Calculated results with some random noise added

β-Ga2O3, C on the O sublattice and one H atom in an interstitial position side by side by approximate HSE06 → pair binding energy for a Fermi level at the conduction band's bottom 2.8 eV